Machine-learning estimates, not calculations

{"formula": "baddeleyite-type HfO2", "case": "complex of the Li_Hf substitutional defect and O at an interstitial site at nearest-neighbour separation", "xc": "estimated HSE06", "neutral complex dissociation energy [eV]": 1.75}